Q: What does ML-HSE06 give for F at the Se position (F_Se) in Zn2SiSe4 (I-42d) (remark: further charges may be stable)?
A: The charge-state transition level (1+/0) referenced to the VBM is 1.94 eV.